The numbers that follow are not calculations or measurements: all are machine-learned estimates of what the specified method would give. Some random noise has been added.

Note on interstitial S adjacent to the Cr interstitial in SiGe: pair binding energy (neutral charge states, negative if unbound) with ML-HSE06 is about 0.3 eV.
The ML-r2SCAN data give the segregation energy per atom (most stable interface position minus a position inside the semiconductor) for Sb occupying one Si site at the interface of Li on Si(111) (remark: an idealized interface) as -2.1 eV.
For Bi at a site normally held by O and substitutional Fe on the Ga site in adjacent positions in the Ga2O3 (C2/m) lattice, the binding energy (cost of moving the two defects far apart, all species neutral) at the ML-HSE06 level of theory is 0.8 eV.
When one Na atom in place of a host Si atom and the S interstitial on neighbouring sites in SiO2 is treated with ML-HSE06, the neutral binding energy (referenced to the two isolated neutral defects, positive if pairing is favoured) is 7.6 eV.
The ML-HSE06 value of the defect-pair binding energy for the nearest-neighbour pair of Hf at an interstitial site and a substitutional Zr atom in germanium (remark: all defects neutral) is about 1.7 eV.
The entry for Te occupying one Si site in the interfacial region of Sc (hcp)/SiGe(110) (remark: an idealized interface) records the ML-r2SCAN interfacial segregation energy (energy at the preferred interface site, taking the semiconductor interior as zero) as about -3.6 eV.
The segregation energy (energy change on moving the dopant from inside the semiconductor to its most stable interface site) that ML-r2SCAN assigns to interstitial Li at the junction of LaGe and Si(111) (remark: an idealized interface) is -0.04 eV.
Turning to Re on the Sn sublattice and a single Pd interstitial side by side in SnO2, the ML-HSE06 binding energy (neutral pair relative to its separate neutral parts, positive if bound) amounts to 1.70 eV.
Checked the ML-HSE06 pair stabilization energy (energy saved by combining two neutral defects into a neutral complex) for the first-neighbour pair formed by substitutional F on the Mo site and Li substituting for Te in monolayer MoTe2 and got 2.9 eV.
The ML-r2SCAN functional places the relaxed work of adhesion for Cu(111) on rutile-type TiO2(110) with 2.6e14 S atoms per square centimetre between them (remark: not checked against measurements) at 0.76 J/m².
This section concerns substitutional Ge at the interface of Si(110) with an overlayer of IrO2 (rutile type) (remark: an idealized interface), whose segregation energy (energy change on moving the dopant from inside the semiconductor to its most stable interface site) in ML-r2SCAN is 0.6 eV.
The ML-HSE06 prediction for the binding energy (cost of moving the two defects far apart, all species neutral) of a substitutional Zr atom next to Te on the Ge sublattice in Ge (Fd-3m) is 1.7 eV.
Our ML-r2SCAN estimate of the relaxed work of separation (cost per unit area of detaching the film, with the impurity on the more favourable face) for the Ta(110)/YOF(0001) (rhombohedral oxyfluoride structure) boundary decorated with 4.8 Mg atoms per square nanometre (remark: not checked against measurements) is 1.0 J/m2.
Entry for an interface between Fe (bcc) and Ge(110) containing an extra N atom between lattice sites (remark: an idealized interface): ML-r2SCAN interface segregation energy (referenced to the dopant inside the semiconductor, negative if the best interface site attracts it) = -2.23 eV.
Turning to Nb substituting for Mo directly beside Cu occupying one Mo site in MoS2 (P63/mmc), the ML-HSE06 pair binding energy (neutral charge states, negative if unbound) amounts to 0.0 eV.
Density functional theory with ML-HSE06 puts the binding energy (energy released when two neutral defects form a neutral pair) for the Pt-on-Ge substitution and Be on the Ge sublattice in adjacent positions in the SiGe lattice at about 0.3 eV.
Property: minimum segregation energy (interface minus semiconductor interior, at the most favourable site); system: Sb on the Si sublattice at the interface of SiGe(001) with an overlayer of YSi (remark: an idealized interface); ML-r2SCAN value: -1.2 eV.
